- In0.5Al0.375Ga0.125As0.4375Sb0.5625–InxAl1−xSb (x = 0.25) heterointerface on GaSb(001): ML-HSE06 with spin–orbit coupling (remark: this method failed a lab check) Ec(In0.25Al0.75Sb) - Ec(In0.5Al0.375Ga0.125As0.4375Sb0.5625) 0.60 eV
- ZnxCd1−xSe (x = 0.375)–AlAs1−xSbx (x = 0.9375) heterointerface on GaSb(001): ML-HSE06 with spin–orbit coupling (remark: this method failed a lab check) Ec(AlAs0.0625Sb0.9375) - Ec(Zn0.375Cd0.625Se) 1.11 eV
- AlAs1−xPx (x = 0.9375)–HgxZn1−xS (x = 0.5625) heterointerface on GaAs(110): ML-HSE06 with spin–orbit coupling (remark: this method failed a lab check) Ec(Hg0.5625Zn0.4375S) - Ec(AlAs0.0625P0.9375) -0.85 eV
- AlxGa1−xSb (x = 0.6875)–AlxGa1−xSb (x = 0.375) heterointerface on InAs(001): ML-HSE06 with spin–orbit coupling (remark: this method failed a lab check) Ec(Al0.375Ga0.625Sb) - Ec(Al0.6875Ga0.3125Sb) -0.09 eV
- InxGa1−xAs (x = 0.4375)–In0.625Ga0.375As0.5P0.5 heterointerface on InP(001): ML-HSE06 with spin–orbit coupling (remark: this method failed a lab check) Ec(In0.625Ga0.375As0.5P0.5) - Ec(In0.4375Ga0.5625As) 0.16 eV
- InxAl1−xP (x = 0.5)–MgS1−xSex (x = 0.75) heterointerface on GaP(001): ML-HSE06 with spin–orbit coupling (remark: this method failed a lab check) Ec(MgS0.25Se0.75) - Ec(In0.5Al0.5P) 0.18 eV
- GaSb–Al0.6875Ga0.3125As0.3125Sb0.6875 heterointerface on GaSb(001): ML-HSE06 with spin–orbit coupling (remark: this method failed a lab check) Ec(Al0.6875Ga0.3125As0.3125Sb0.6875) - Ec(GaSb) 0.29 eV
- AlAs1−xSbx (x = 0.9375)–In0.8125Ga0.1875As0.5625P0.4375 heterointerface on InP(001): ML-HSE06 with spin–orbit coupling (remark: this method failed a lab check) Ec(In0.8125Ga0.1875As0.5625P0.4375) - Ec(AlAs0.0625Sb0.9375) -0.80 eV
- In0.0625Al0.1875Ga0.75N/Al0.25Ga0.75N on Al0.4375Ga0.5625N(0001): ML-HSE06 with spin–orbit coupling (remark: this method failed a lab check) Ec(Al0.25Ga0.75N) - Ec(In0.0625Al0.1875Ga0.75N) 0.27 eV
- InAs1−xSbx (x = 0.0625)–AlAs1−xSbx (x = 0.3125) heterointerface on GaSb(001): ML-HSE06 with spin–orbit coupling (remark: this method failed a lab check) Ec(AlAs0.6875Sb0.3125) - Ec(InAs0.9375Sb0.0625) 0.96 eV
- HgxZn1−xTe (x = 0.375)–HgxZn1−xTe (x = 0.625) heterointerface on MgS0.25Te0.75(001): ML-HSE06 with spin–orbit coupling (remark: this method failed a lab check) Ec(Hg0.625Zn0.375Te) - Ec(Hg0.375Zn0.625Te) -0.42 eV
- InAs1−xSbx (x = 0.0625)–GaAs1−xSbx (x = 0.8125) heterointerface on InAs(001): ML-HSE06 with spin–orbit coupling (remark: this method failed a lab check) Ec(GaAs0.1875Sb0.8125) - Ec(InAs0.9375Sb0.0625) 0.66 eV
- Al0.0625Ga0.9375As0.9375Sb0.0625–Si1−xGex (x = 0.65625) heterointerface on GaAs(001): ML-HSE06 with spin–orbit coupling (remark: this method failed a lab check) Ec(Si0.34375Ge0.65625) - Ec(Al0.0625Ga0.9375As0.9375Sb0.0625) -0.07 eV
- Ge1−xSnx (x = 0.0625)–Si heterointerface on Ge(001): ML-HSE06 with spin–orbit coupling (remark: this method failed a lab check) Ec(Si) - Ec(Ge0.9375Sn0.0625) -0.74 eV
- GaAs1−xSbx (x = 0.25)–In0.4375Ga0.5625As0.5625P0.4375 heterointerface on GaAs(001): ML-HSE06 with spin–orbit coupling (remark: this method failed a lab check) Ec(In0.4375Ga0.5625As0.5625P0.4375) - Ec(GaAs0.75Sb0.25) -0.13 eV
- In0.6875Al0.1875Ga0.125As–InAs1−xPx (x = 0.625) heterointerface on InP(001): ML-HSE06 with spin–orbit coupling (remark: this method failed a lab check) Ec(InAs0.375P0.625) - Ec(In0.6875Al0.1875Ga0.125As) 0.01 eV